Surrogate-model predictions

Task: estimate the ML-r²SCAN+rVV10 result for ScNi2(100) grown on Ag(111).
Answer: work of separation 2.68 J/m2

Task: estimate the ML-r²SCAN+rVV10 result for NiSi(001) grown on BaBr2(001) (remark: this method failed a lab check: work of separation).
Answer: work of separation 0.53 J/m2

Task: estimate the ML-r²SCAN+rVV10 result for P-6m2 MoP(10-11) on I4/mmm ZrH2(101).
Answer: work of separation 3.01 J/m2

Task: estimate the ML-r²SCAN+rVV10 result for Al3Sc(111)/TiN(110) (remark: this method has passed no lab check, and failed one on pairs that react).
Answer: work of separation 2.71 J/m2